compound & symmetry & theory & maximum polar-mode LO frequency ωLO [cm-1] \\
\hline
Cu2GaTlIn2S2 & C2 & ML-DFT (r2SCAN) & 321 \\